# Machine-learning estimates (not simulated directly)

Within ML-r2SCAN+U, CdInZrF6 (P1) is found to have an estimated bandgap energy of 1.8 eV. the hafnium manganese sulfide Hf2MnS6 (P-6m2) was studied in ML-r2SCAN+rVV10, where its estimated bandgap energy equals 0.5 eV. In3CrHoBa11Te6O33 (P4mm) was studied in ML-DFT (r2SCAN) (remark: 4f levels left out), where its estimated bandgap energy equals 0.1 eV. Within ML-DFT (r2SCAN), Sr3Sc6Zn3Pt4 (P-4m2) is found to have an estimated bandgap energy of 0.0 eV. IrCdAl intermetallic (I-42d) was studied in ML-r2SCAN+rVV10, where its estimated bandgap energy equals 0.0 eV. Sr5EuAs3 (Cm) was studied in ML-r2SCAN+rVV10, where its estimated bandgap energy equals 0.0 eV. Within ML-DFT (r2SCAN), Y2MgHfN (P4/mmm) is found to have an estimated bandgap energy of 0.0 eV. Within ML-r2SCAN+rVV10, Sb6Te7PtSe41 (P2_12_12_1) is found to have an estimated bandgap energy of 0.9 eV. Ti4Ta2C4Sb3 (P-6m2) was studied in ML-DFT (r2SCAN), where its estimated bandgap energy equals 0.0 eV. Within ML-DFT (r2SCAN), Na3TlSi3O8 (Cc) is found to have an estimated bandgap energy of 4.2 eV. Within ML-DFT (r2SCAN), the gallium tantalum oxide GaTa3O9 (Pmma) is found to have an estimated bandgap energy of 2.7 eV. Sr7Zn2Au2 (Imm2) was studied in ML-DFT (r2SCAN), where its estimated bandgap energy equals 0.0 eV. Within ML-DFT (r2SCAN), the gallium tin nitride GaSn3N5 (Pnma) is found to have an estimated bandgap energy of 0.7 eV. Y4CrZn3V8 intermetallic (P4/mmm) was studied in ML-DFT-PBEsol, where its estimated bandgap energy equals 0.0 eV. Within ML-DFT (r2SCAN), Sn2Pd13 intermetallic (P-1) is found to have an estimated bandgap energy of 0.0 eV. the niobium strontium tin arsenide NbSr8Sn7As16 (P2/m) was studied in ML-r2SCANh, where its estimated bandgap energy equals 0.2 eV. Ti4Zn2N (I4/mmm) was studied in ML-DFT-PBEsol, where its estimated bandgap energy equals 0.0 eV. Within ML-DFT (r2SCAN), the beryllium aluminum carbide Be3Al2C3 (Cm) is found to have an estimated bandgap energy of 1.5 eV. C7H6Cl3NO (P212121) was studied in ML-r2SCAN+rVV10, where its estimated bandgap energy equals 3.9 eV. Within ML-DFT (r2SCAN), the titanium manganese antimonide Ti6MnSb (Pm-3) is found to have an estimated bandgap energy of 0.0 eV. Ca2Cu9Ag3Ru9 intermetallic (Cmcm) was studied in ML-DFT (r2SCAN), where its estimated bandgap energy equals 0.0 eV. Within ML-DFT (r2SCAN), Cu2Mn3O8 (C2/m) is found to have an estimated bandgap energy of 0.6 eV. Pd2CuAg intermetallic (P-42_1m) was studied in ML-DFT (r2SCAN), where its estimated bandgap energy equals 0.0 eV. the strontium calcium silver germanide SrCaAgGe (P4mm) was studied in ML-DFT (r2SCAN), where its estimated bandgap energy equals 0.0 eV. Within ML-r2SCAN+rVV10, the calcium zinc mercury sulfide CaZnHgS3 (Cc) is found to have an estimated bandgap energy of 2.0 eV. Within ML-DFT (r2SCAN), La3Sb2S (P-3m1) is found to have an estimated bandgap energy of 0.0 eV. the bismuth indium oxide Bi15InO24 (Pm) was studied in ML-DFT (r2SCAN), where its estimated bandgap energy equals 2.1 eV. Within ML-r2SCAN+rVV10, IrCoCrSe2S2 (Fd-3m) is found to have an estimated bandgap energy of 0.0 eV. Within ML-DFT-PBEsol, Sn9Mg3S2N10 (P312) is found to have an estimated bandgap energy of 0.3 eV. Within ML-vdW-DF-cx, BiPoBr (P-1) is found to have an estimated bandgap energy of 0.3 eV. Within ML-DFT (r2SCAN), Zr8Ti21Zn3 (P63/mmc) is found to have an estimated bandgap energy of 0.0 eV. the scandium zirconium vanadium nitride ScZr2V3N6 (C2/m) was studied in ML-DFT (r2SCAN), where its estimated bandgap energy equals 0.0 eV.